Neural-network predictions:

Compound & Symmetry & Theory & Predicted band gap [eV] \\
\hline
CuIn$_2$SnSb$_4$ & P$\bar{4}$2c, tetragonal & ML-r2SCAN+rVV10 & 0.00 \\
Cs$_6$YNb$_3$Pd$_3$Se$_{12}$ & Immm, orthorhombic & ML-DFT (r2SCAN) & 0.98 \\
Y3Hf3InN3 & Pm-3m & ML-r2SCAN+rVV10 & 0.00 \\
Hf$_2$TcOs & Fm$\bar{3}$m, cubic & ML-DFT (r2SCAN) & 0.00 \\
CaZr4In5Pd4 & P-43m & ML-DFT (r2SCAN) & 0.00 \\
Y$_{16}$ZnCu$_8$Ag$_7$ & Amm2, orthorhombic & ML-r2SCAN+rVV10 & 0.00 \\
CsPd$_2$Sn & I4$_1$/amd, tetragonal & ML-DFT (r2SCAN) & 0.00 \\
CuH$_7$C$_7$SN$_4$ & R3m, rhombohedral & ML-r2SCAN+rVV10 & 2.29 \\